Surrogate-model predictions

estimated r2SCAN+rVV10 predicts that the Fe4N(100)/HfW2(100) interface has a work of separation of 5.28 J/m^2.
estimated r2SCAN+rVV10 predicts that the TaGe2(10-11)/TlSbTe2(11-20) interface (remark: this method failed a lab check: work of separation) has a work of separation of 1.05 J/m^2.
estimated r2SCAN+rVV10 predicts that the Ti(10-10)/InPO4(112) interface (remark: this method failed a lab check: work of separation) has a work of separation of 3.16 J/m^2.
estimated r2SCAN+rVV10 gives the Ir2P(100)/Cu6Sn5(001) interface a work of separation of 3.25 J/m^2.
estimated r2SCAN+rVV10 gives the Th(100)/hexagonal MoTe2(0001) interface (remark: this method failed a lab check: work of separation) a work of separation of 1.21 J/m^2.
estimated r2SCAN+rVV10 predicts that the CdTe(110)/GaSe(0001) [P63/mmc] interface has a work of separation of 0.19 J/m^2.
estimated r2SCAN+rVV10 gives the V3Sn(110)/V3Sb(110) interface a work of separation of 6.87 J/m^2.
estimated r2SCAN+rVV10 predicts that Pbca PdSe2(001) on C2/m AlNbO4(001) has a work of separation of 0.32 J/m^2.
estimated r2SCAN+rVV10 predicts that the TiB2(10-11)/CdSnAs2(101) interface (remark: this method failed a lab check: work of separation) has a work of separation of 1.26 J/m^2.
estimated r2SCAN+rVV10 predicts that the Ac(110)/Sr2SnS4(010) interface (remark: this method failed a lab check: work of separation) has a work of separation of 2.24 J/m^2.
estimated r2SCAN+rVV10 gives the SrSn(010)/Ti2GaC(0001) interface a work of separation of 1.81 J/m^2.
estimated r2SCAN+rVV10 predicts that the TiRu(110)/PbS(110) interface (remark: this method failed a lab check: work of separation) has a work of separation of 2.45 J/m^2.
estimated r2SCAN+rVV10 gives Pm-3m Pd3Sn(111) on Fm-3m ErAs(100) a work of separation of 1.83 J/m^2.
estimated r2SCAN+rVV10 gives R-3c Zr3O(10-11) on P4/nmm ZrSiS(001) a work of separation of 2.03 J/m^2.
estimated r2SCAN+rVV10 gives P6/mmm BaAg5(10-10) on I-42m Cu2HgSiTe4(110) (remark: this method failed a lab check: work of separation) a work of separation of 1.58 J/m^2.
estimated r2SCAN+rVV10 gives the Be(10-11)/hexagonal CdSe(10-10) interface (remark: this method failed a lab check: work of separation) a work of separation of 0.87 J/m^2.